Estimated by a model fitted to DFT

Calculations on Te_i with charge 0 in anatase TiO2 with surrogate r2SCAN yield a migration enthalpy of 0.99 eV.